Machine-learning estimates (not calculations).

ML-DFT-r2SCAN gives Ga2 Ir1 Nd1 (space group Cmcm) a bulk modulus B of 103 GPa.
ML-r2SCAN+rVV10 gives single-layer GeS on an Ir (110) electrode a Wad (unrelaxed) of 4.2 J m-2.